Estimated by a model fitted to DFT

At the ML-r2SCAN+rVV10 level, TbZn (100) grown on Zr (0001) shows a work of separation W_sep of 3.1 J/m^2.

According to ML-r2SCAN+rVV10, Im-3m Li(111) on Pmc21 ScAlN2(100) [wurtzite (11-20)] (remark: this method failed a lab check: work of separation) has a work of separation W_sep of 1.6 J/m^2.

According to ML-r2SCAN+rVV10, NbO (100) grown on Ba2MgWO6 (100) (remark: this method failed a lab check: work of separation) has a work of separation W_sep of 4.1 J/m^2.

According to ML-r2SCAN+rVV10, Zr3Al3C5 (0001) grown on LuS (100) has a work of separation W_sep of 1.7 J/m^2.

At the ML-r2SCAN+rVV10 level, the Na2O (111) (antifluorite structure)–AgMg (110) interface (remark: this method failed a lab check: a work of adhesion's change between two substrates) shows a work of separation W_sep of 0.7 J/m^2.

According to ML-r2SCAN+rVV10, Fe3Si (111) grown on TiIr3 (111) has a work of separation W_sep of 4.7 J/m^2.

According to ML-r2SCAN+rVV10, rhombohedral CuAlO2 (01-12) grown on YF3 (010) has a work of separation W_sep of 0.6 J/m^2.

At the ML-r2SCAN+rVV10 level, Ru (10-10) grown on MoP2 (010) shows a work of separation W_sep of 3.7 J/m^2.

At the ML-r2SCAN+rVV10 level, Co2Si (101) grown on Rh (111) shows a work of separation W_sep of 5.1 J/m^2.

At the ML-r2SCAN+rVV10 level, CoAl (111) grown on Sn (110) shows a work of separation W_sep of 3.5 J/m^2.

According to ML-r2SCAN+rVV10, LuMg (100) grown on Ir2Si (001) has a work of separation W_sep of 4.4 J/m^2.

At the ML-r2SCAN+rVV10 level, rhombohedral BaTiO3 (11-20) grown on AgAlO2 (10-10) shows a work of separation W_sep of 0.8 J/m^2.

According to ML-r2SCAN+rVV10, Co2Si (001) grown on NbB (111) has a work of separation W_sep of 4.4 J/m^2.

According to ML-r2SCAN+rVV10, KSnAs (10-10) grown on AlAs (100) has a work of separation W_sep of 0.8 J/m^2.

At the ML-r2SCAN+rVV10 level, ZrRh3 (110) grown on TaMoN (001) shows a work of separation W_sep of 2.8 J/m^2.

According to ML-r2SCAN+rVV10, VH2 (111) grown on GaAs (111)A (remark: this method failed a lab check: work of separation) has a work of separation W_sep of 0.9 J/m^2.